These calculated values have been blurred a little, so none is exact

approximate r2SCAN run on SnO (space group P4/nmm), Mn migration by the interstitial mechanism, tetragonal, charge +2, unpaired electrons: 5 finished: long-range migration barrier (within the (0 0 1) plane) = 0.47 eV
approximate HSE06 run on wurtzite GaN, N vacancy beside In in place of one Ga atom finished: Fermi-level-dependent binding energy at mid-gap = 0.99 eV